Estimated by a model fitted to DFT

Crystal  Theory  Remark  Work of separation [J/m²]
LaPd3(100) deposited on Sr3Sn2O7(100)  surrogate r2SCAN+rVV10  this method failed a lab check: work of separation  1.9
nickel subsulfide (21-31) deposited on hexagonal boron nitride (0001)  surrogate r2SCAN+rVV10  this method failed a lab check: work of separation  0.3
Ta4AlC3(0001) deposited on CaMg2Sb2(10-11)  surrogate r2SCAN+rVV10  this method failed a lab check: work of separation  1.8
RuAl(110) on BeO(10−10) (wurtzite structure)  surrogate r2SCAN+rVV10  this method failed a lab check: a work of adhesion's change between two substrates  1
tin(100) deposited on zinc chromite (110)  surrogate r2SCAN+rVV10  this method failed a lab check: work of separation  1.2
CoGa(111) deposited on LaRu2(111)  surrogate r2SCAN+rVV10  -  3.2
ruthenium(10-11) deposited on barium metasilicate (001)  surrogate r2SCAN+rVV10  this method failed a lab check: work of separation  0.9
indium(101) deposited on SrHg(100)  surrogate r2SCAN+rVV10  -  1.5
pentatungsten trisilicide (100) deposited on thorium(100)  surrogate r2SCAN+rVV10  -  3
HoHg(111) deposited on aluminum nitride (10-10)  surrogate r2SCAN+rVV10  this method failed a lab check: work of separation  2.4
rhenium(0001) deposited on scandium monogermanide (010)  surrogate r2SCAN+rVV10  -  3.1
hexagonal carbon(0001) deposited on tungsten carbide (10-10)  surrogate r2SCAN+rVV10  -  0.7
pentatantalum trisilicide (110) deposited on TiW(110) [bcc (110)]  surrogate r2SCAN+rVV10  -  4.9
VRh3(100) deposited on silver(111)  surrogate r2SCAN+rVV10  -  3.2
zinc thiogallate (100) deposited on aluminum nitride (10-10)  surrogate r2SCAN+rVV10  -  0.5
Cmcm YGe3(010) on Fm-3m Ca(100)  surrogate r2SCAN+rVV10  -  2.8
Pm-3m LaB6(111) on Fm-3m Au(100)  surrogate r2SCAN+rVV10  -  1.9
lanthanum gallate (110) deposited on rubidium selenide (111)  surrogate r2SCAN+rVV10  -  0.8
dititanium carbide (110) deposited on nickel arsenide (10-10)  surrogate r2SCAN+rVV10  -  3.8
BaO2H2(001) deposited on SrZnF4(112)  surrogate r2SCAN+rVV10  -  1
pentatungsten trisilicide (100) deposited on tungsten mononitride (0001)  surrogate r2SCAN+rVV10  -  4
Nb(110) on B-ended Mo2B(001) (CuAl2 structure)  surrogate r2SCAN+rVV10  this method has passed no lab check, and failed one on pairs that react  5.1
I41md NbP(001) on P-6m2 TaN(10-10)  surrogate r2SCAN+rVV10  -  3.7
I-42d CaGeN2(001) on Pm-3m KZnF3(100)  surrogate r2SCAN+rVV10  -  1.9